Surrogate-model predictions

formula & symmetry & case & functional & result \\
\hline
β-Ga2O3 & - & nearest-neighbour pair of substitutional Cl on the O site and As at a site normally held by O & estimated HSE06 & binding energy for all-neutral constituents 2.05 eV \\
4H-SiC & - & F_Si-V_Si pair & ML-predicted HSE06 & complex binding energy for total charge -1 2.34 eV \\
hexagonal La2O3 & - & Be_La-H_i complex & ML-estimated HSE06 & complex binding energy for total charge 0 1.01 eV \\
α-Al2O3 & - & substitutional C on the O site and the Fe_Al substitutional defect side by side & estimated HSE06 & defect-pair binding energy for C_O(+3) + Fe_Al(0) → C_O–Fe_Al(+3) 1.52 eV \\
Cu2O & Pn-3m & Sn substituting for Cu in the first coordination shell of the Ni_i defect & estimated HSE06 & reaction energy gain for Sn_Cu(0) + Ni_i(0) → Sn_Cu–Ni_i(0) 0.36 eV \\
zinc-blende InP & F-43m & nearest-neighbor pair of a F atom at an interstitial site and an In vacancy & estimated HSE06 & E_B (neutral) 1.53 eV \\
zinc-blende SiGe & F-43m & H at a Ge site next to the Ge vacancy, an ordered alloy & ML-estimated HSE06 & fixed-charge binding energy (q = -1) 0.73 eV \\
zinc-blende ZnSe & F-43m & nearest-neighbor pair of a F_Se substitution and Ca substituting for Zn & surrogate HSE06 & pair binding energy (Ca_Zn(0) + F_Se(+1) → Ca_Zn–F_Se(+1)) 0.67 eV \\
wurtzite GaN & - & substitutional S on the N site immediately neighbouring one Na atom in place of a host Ga atom & ML-predicted HSE06 & complex binding energy, Na_Ga(0) + S_N(+1) → Na_Ga–S_N(+1) 0.74 eV \\
cubic In2O3 & - & complex of carbon in place of one oxygen atom and a vacant indium site & surrogate HSE06 & binding energy (positive if they attract) (between neutral defects) 6.47 eV \\
bixbyite Y2O3 & - & C on O's site next to C on O's site & ML-predicted HSE06 & stabilization energy of the pair in C_O(+2) + C_O(+2) → C_O–C_O(+4) 3.58 eV \\
HfZrO4 & Pc & Al_Hf-In_Hf pair, an ordered alloy & ML-HSE06 & defect-pair binding energy for Al_Hf(-1) + In_Hf(-1) → Al_Hf–In_Hf(-2) 0.04 eV \\
monoclinic HfO2 & P21/c & tin in place of one hafnium atom beside a sodium atom occupying a hafnium site & ML-HSE06 & binding energy (positive if they attract) (Na_Hf(-3) + Sn_Hf(0) → Na_Hf–Sn_Hf(-3)) 0.18 eV \\
rutile GeO2 & P42/mnm & F on O's site next to Mg on Ge's site & ML-estimated HSE06 & charge-conserving binding energy for F_O(+1) + Mg_Ge(-1) → F_O–Mg_Ge(0) 1.17 eV \\
rutile TiO2 & - & nearest-neighbor pair of S in place of one O atom and Ca at a Ti site & ML-estimated HSE06 & association energy for Ca_Ti(-2) + S_O(0) → Ca_Ti–S_O(-2) 0.04 eV \\
α-quartz SiO2 & P3221 & Ba on Si's site next to Si on O's site & estimated HSE06 & binding energy (positive if they attract) (between neutral defects) 6.66 eV \\
InGaZnO4 & P2/m & complex of substitutional S on the O sublattice and W in place of one Ga atom, an ordered alloy & surrogate HSE06 & pair binding energy at total charge +3 0.01 eV \\
zinc-blende gallium(III) antimonide & - & vanadium interstitial defect neighboring a Ni interstitial defect & ML-HSE06 hybrid DFT & E_b for Fermi level at the conduction band minimum (isolated defects minus complex) 0.26 eV \\
rutile SnO2 & P42/mnm & one Hf atom in place of a host Sn atom and a single Be atom replacing Sn side by side & ML-predicted HSE06 & binding energy (positive if they attract) (between neutral defects) 0.5 eV \\
zinc-blende BAs & - & zirconium on the boron site paired with a Fe_i interstitial & ML-estimated HSE06 & binding energy (positive if they attract) (Zr_B(+1) + Fe_i(+1) → Zr_B–Fe_i(+2)) -0.18 eV \\
silicon & - & complex of Ag at a Si site and Zn replacing a Si atom & ML-estimated HSE06 & binding energy (positive if they attract) (Ag_Si(0) + Zn_Si(-1) → Ag_Si–Zn_Si(-1)) 1.69 eV \\
orthorhombic Si2N2O & - & Hf-on-Si substitution and a single Al atom replacing Si side by side & ML-HSE06 & binding energy when E_F lies at the valence band's top 0.29 eV \\
bulk 2H-MoS2 & - & N on S's site next to interstitial Ni & estimated HSE06 & complex binding energy, N_S(-1) + Ni_i(0) → N_S–Ni_i(-1) 0.47 eV \\
beta-Si3N4 & - & In_Si-In_Si pair & estimated HSE06 & binding energy in the neutral charge state 0.38 eV \\
monoclinic ZrO2 & P21/c & In_Zr-Li_Zr pair & ML-estimated HSE06 & binding energy (positive if they attract) (In_Zr(-1) + Li_Zr(-3) → In_Zr–Li_Zr(-4)) -0.4 eV \\
wurtzite AlN & P63mc & complex of Sc substituting for Al and Y at an Al site & estimated HSE06 & binding energy (positive if they attract) (between neutral defects) -0.06 eV \\
wurtzite ZnO & - & C_Zn-Sn_Zn complex & estimated HSE06 & pair binding energy at total charge +4 -1.14 eV \\
CaF2 & Fm-3m & single Be interstitial and Be at an interstitial site on neighbouring sites & surrogate HSE06 & E_B (neutral) 0.36 eV \\
zinc-blende AlAs & - & Ti_Al-As_i pair & ML-predicted HSE06 & binding energy when E_F lies at the conduction band's bottom 0.63 eV \\
bixbyite Sc2O3 & - & nearest-neighbour pair of Hf substituting for Sc and N substituting for O & estimated HSE06 & neutral complex dissociation energy 3.7 eV \\
h-BN & P63/mmc & interstitial O beside Al on the B site & ML-predicted HSE06 & pair binding energy at total charge -2 1.56 eV \\
HfSiO4 & I41/amd & Cl on O's site next to Fe on Hf's site & ML-predicted HSE06 & neutral binding energy 6.07 eV \\